Machine-learning estimates, not calculations

Cu2O (Pn-3m), 1NN complex of La occupying one Cu site with the W-on-Cu substitution | ML-estimated HSE06 | binding energy of the pair in charge state +2 0.05 eV
silicon, Zn_Si-Na_i complex | estimated HSE06 | binding energy (positive if they attract) (Fermi level at the conduction band's bottom) 1.12 eV
α-GaN, F at an interstitial site in the first coordination shell of the La-on-Ga substitution | ML-estimated HSE06 | binding energy (positive if they attract) (La_Ga(0) + F_i(0) → La_Ga–F_i(0)) 0.85 eV
c-BN, substitutional Al on the B site directly beside Fe substituting for B | ML-predicted HSE06 | binding energy (positive if they attract) (Fermi level at mid-gap) -0.04 eV
zinc-blende BAs, nearest-neighbor pair of Zr replacing a B atom and substitutional Zr on the B sublattice | ML-estimated HSE06 (remark: shallow levels aren't counted) | E(+1/0) − E_VBM 1.78 eV
rhombohedral LaAlO3 (R-3c), Na at a site normally held by La immediately neighbouring Hf occupying one La site | ML-predicted HSE06 | charge-conserving binding energy for Hf_La(+1) + Na_La(0) → Hf_La–Na_La(+1) 0.33 eV
hexagonal La2O3, 0 state of Zr_i | estimated r2SCAN | migration energy 1.13 eV
monoclinic HfO2, nearest-neighbor pair of phosphorus in place of one hafnium atom and hafnium at an oxygen site | estimated HSE06 | defect-pair binding energy for Hf_O(+2) + P_Hf(+1) → Hf_O–P_Hf(+3) 2.83 eV